Compound  Symmetry  Case  Functional  Remark  Result
Ga (010)/AlF3 (10−10) (rhombohedral trifluoride type) interface  -  -  ML-r2SCAN+rVV10 with HSE06 band edges  -  n-type SBH 2.77 eV
Sr0.5Ca0.5Hf0.5Sn0.5O3/LaGa0.25Sc0.75O3 heterostructure on KTaO3(001)  -  -  an ML model of a dielectric-dependent hybrid + spin-orbit coupling  this method failed a lab check  ΔE_c (LaGa0.25Sc0.75O3 relative to Sr0.5Ca0.5Hf0.5Sn0.5O3) 0.33 eV
ordered Ca2Fe3As2.625P0.375  R3, No. 146  -  ML-r2SCAN, quasi-harmonic to first order  -  direction-averaged linear expansion coefficient α_L(300 K) computed with the r2SCAN functional 12.6 ppm/K
Zn6Si5Te12S4  P4/mbm  -  ML-r²SCAN  -  r2SCAN-calculated ε_inf 7.05
a-Si-Ca-O-N (cation ratio Si:Ca = 87:13, N/(N+O) = 0.5)  -  -  ML-r2SCAN+rVV10  a learned potential made the glass  Young's modulus E 141 GPa
Li3Ta7O19  P63/m, No. 176  neutral missing O atom (VO), O-rich  ML-r²SCAN  -  defect formation enthalpy ΔH_f 5.24 eV
Li2Ti6O13  C2/m, No. 12  F dopant on an O site (FO)  ML-HSE06  further charges may be stable  (0/1+) level relative to the valence band maximum 3.93 eV
AlGaSnS  I-42d  temperature: 300  ML-r²SCAN  -  isotropic average of the lattice thermal conductivity tensor at room temperature without isotopic disorder (phonon Boltzmann equation, r2SCAN meta-GGA) 7.6 W m-1 K-1
Fe  Im-3m, No. 229  Cu in dilute solid solution  ML-r²SCAN  -  solution energy relative to the elemental solute 0.71 eV
CuYVS4  I-4, No. 82  Cr dopant on an Y site (Cr_Y)  ML-DD-RSH-CAM  further charges may be stable  (1−/0) level relative to the valence band maximum 0.93 eV
K2TeI6  P21/c, No. 14  H in an interstitial position (H_i)  ML-DD-RSH-CAM  further charges may be stable  (1−/0) level relative to the valence band maximum 1.82 eV
Lu6RhN4  I4/mmm  -  ML-r²SCAN  -  electrical resistivity at 300 K 17.7 uOhm cm
ZrN (100)/single-layer α-In2Se3 (tetrahedral In down) junction  -  -  ML-r2SCAN+rVV10 with HSE06 band edges  this method failed a lab check  n-type SBH -0.02 eV
Al2In2Ga2As3P3  Imm2  -  ML-r2SCANh  -  static dielectric constant 11.4
HgGaAlS4  C2/c, No. 15  -  ML-r²SCAN  -  CBM effective mass 0.28 m_e
Li2Zr6InBi6  P-31m, No. 162  -  ML-r2SCAN+rVV10  -  compression modulus 70 GPa
a-AlTaSiBOx (Al:Ta:Si:B = 66:14:11:9)  -  -  ML-r2SCAN+rVV10  a learned potential made the glass  Young's modulus E 123 GPa
a-Si-Sc-Al-O-N (cation ratio Si:Sc:Al = 56:28:16, N/(N+O) = 0.21)  -  -  ML-r²SCAN  a learned potential made the glass  formation energy per atom -2.72 eV per atom
a-Nb–In–Te–Se (11 at.% Nb, 9 at.% In, 54 at.% Te and 26 at.% Se)  -  -  ML-r²SCAN  a learned potential made the glass  total dielectric constant (electronic + ionic) 27.1
Ba2Lu2O5  Ima2, No. 46  -  ML-r²SCAN  -  shear elastic modulus 45.0 GPa
AgMg3(CO3)4  C2  -  ML-r²SCAN  without LO-TO splitting  top zone-centre optical mode 1527 cm⁻¹
Mo(110) on ZnTiO3(0001) (ilmenite structure)  -  -  ML-r2SCAN+rVV10  this method failed a lab check  ideal work of separation 1.57 J/m²
Be2Zn4Cd3Te9  P-4m2  temperature: 300  ML-r²SCAN  -  isotropic average of the lattice thermal conductivity tensor at room temperature without isotopic disorder (phonon Boltzmann equation, r2SCAN meta-GGA) 6.0 W m-1 K-1
rhombohedral Al2O3 (01-12)/Ca3AsN (110) stack  -  -  ML-r2SCAN+rVV10 with HSE06 band edges  -  ΔE_v (Al2O3 relative to Ca3AsN) -4.74 eV
Y3Ag2Sb3  Cmcm, No. 63  -  ML-r²SCAN  -  shear elastic modulus 35.3 GPa
CdGa2O4  P21  (11-1) surface  ML-r²SCAN  -  ionisation energy 6.63 eV
CoSi2 (110)/single-layer GeS junction  -  -  ML-r2SCAN+rVV10  -  work of adhesion W_adh for rigid separation 1.81 J/m²
Sr3CoNbO7  Aea2, No. 41  -  ML-r2SCAN+U  -  predicted band gap E_g 0.71 eV
AuAsS  Pca21  F on S's site  ML-HSE06  further charges may be stable  (1−/0) level relative to the valence band maximum 0.51 eV
a-SiSrYOx (Si:Sr:Y = 52:31:17)  -  -  ML-r²SCAN  a learned potential made the glass  formation energy per atom -3.24 eV per atom
V4Ga3Al2  C2/m, No. 12  -  ML-r²SCAN  -  shear elastic modulus 77 GPa
a-Ge–Si–Te–S (28 at.% Ge, 35 at.% Si, 30 at.% Te and 7 at.% S)  -  -  ML-r2SCAN with HSE06's shift  a learned potential made the glass; this method failed a lab check  predicted Tauc gap 0.75 eV